crystal; space group; system; theory; remark; result
Hf₂Ni₂Cu; Immm; -; ML-r²SCAN; -; log moment slope with log volume 3.34
Li4YMoO6; C2; -; ML-r2SCAN+U; -; Curie Weiss temperature -5 K
In₀.₂₅Al₀.₇₅Sb/Al₀.₉₃₇₅Ga₀.₀₆₂₅Sb heterojunction, strained to Al₀.₁₈₇₅Ga₀.₈₁₂₅Sb (110); -; -; ML-HSE06+SOC; -; estimated first layer's gap 1.15 eV
SnSi₂₃S₄₈; C2; -; ML-rev-vdW-DF2; -; net moment 0.000 μB/atom
Fm-3m Al(100) on Pnma Ni2Ge(101); -; -; ML-r2SCAN+rVV10; -; contact potential -0.56 eV
LuV₂Ga₃O₁₁; Imma; -; ML-r²SCAN; -; electron polaron binding 337 meV
CuAl₃P₂Se₂; P4̄m2; 300 K; ML-r²SCAN; -; median free path (heat carriers) 69 nm
Sb; R3̄m; -; ML-r²SCAN; -; unscreened plasma energy of free electrons 2.36 eV
K2UO4; I4/mmm; Co on U's site, in the growth that favours it most; ML-r2SCAN with HSE06 band edges; further charges may be stable; formation energy with Fermi level at valence band top (charge +2) 1.62 eV
InSiTe; R-3m; N on Te's site, in the growth that favours it most; ML-r2SCAN+rVV10 with HSE06 band edges; further charges may be stable; formation energy with Fermi level at valence band top (charge 0) 3.27 eV
GaIn₂Sn; Cmcm; -; ML-r²SCAN; -; states at Fermi level with spin-orbit coupling 0.422 per eV per atom
MgFePdPt; F4̄3m; -; ML-r²SCAN; -; mean interband ε2 from 800 to 2500 nm 30.3
Sn10Br21NO7; P21; -; ML-r2SCAN+rVV10 shifted to the HSE06 gap; -; birefringence at 589 nm 0.064
CaYbInSe4; Pnma; -; ML-r2SCAN+rVV10; -; distance to the next conduction band 0.00 eV
Na4Li2MnBr6F2; Cm; -; ML-r2SCAN+U+rVV10 shifted to the HSE06 gap; -; onset of direct absorption at 1 per μm 5.41 eV
Na₂Sr₆Hf₃Ga₉Ir₇Ru₆; I4̄2d; -; ML-r2SCAN+rVV10; -; plasmonic quality −ε1/ε2 at 633 nm 0.04